Within ML-r2SCAN meta-GGA, Sc4TaC4 in #166 is found to have a phonon-limited resistivity at 300 K of 52 μΩ cm. Within ML-r2SCAN meta-GGA, Sc6Te2O in #14 is found to have a phonon-limited resistivity at 300 K of 192 μΩ cm. Within ML-PBEsol + SOC, MoSn3As6 in #4 is found to have a phonon-limited resistivity at 300 K of 86 μΩ cm. InSnS2 in #166 was studied in ML-r2SCAN meta-GGA, where its phonon-limited resistivity at 300 K equals 52 μΩ cm. Zn2Ge in Pnma was studied in ML-r2SCAN meta-GGA, where its phonon-limited resistivity at 300 K equals 29.4 μΩ cm. CeTiAsO2 in #63 was studied in ML-r2SCAN meta-GGA, where its phonon-limited resistivity at 300 K equals 60 μΩ cm. Within ML-r2SCAN meta-GGA, CuCo2S4 in Fd-3m is found to have a phonon-limited resistivity at 300 K of 91 μΩ cm. CaPt2PdB in #107 was studied in ML-r2SCAN meta-GGA, where its phonon-limited resistivity at 300 K equals 14.6 μΩ cm. Within ML-r2SCAN meta-GGA, Sc4InN4 in #12 is found to have a phonon-limited resistivity at 300 K of 28.0 μΩ cm. Within ML-r2SCAN meta-GGA, Bi16Mg7InO48 in #187 is found to have a phonon-limited resistivity at 300 K of 45.2 μΩ cm. Within ML-r2SCAN meta-GGA, ScP in #225 is found to have a phonon-limited resistivity at 300 K of 16.6 μΩ cm. Y5Sc6Ge6S6N6 in #160 was studied in ML-r2SCAN meta-GGA, where its phonon-limited resistivity at 300 K equals 37.7 μΩ cm. PdAuZn6 in #24 was studied in ML-PBEsol + SOC, where its phonon-limited resistivity at 300 K equals 11.1 μΩ cm. Within ML-r2SCAN meta-GGA, RuMn in #221 is found to have a phonon-limited resistivity at 300 K of 14.3 μΩ cm. Within ML-r2SCAN meta-GGA, Cu3Sn4 in #166 is found to have a phonon-limited resistivity at 300 K of 8.7 μΩ cm. Within ML-r2SCAN meta-GGA, Zr2CO in #166 is found to have a phonon-limited resistivity at 300 K of 21.2 μΩ cm.